Task: estimate the ML-DFT-r2SCAN result for amorphous Si92Ta8 oxynitride with 36% N (remark: a learned potential made the glass).
Answer: energy of formation (E_form) -2.12 eV atom⁻¹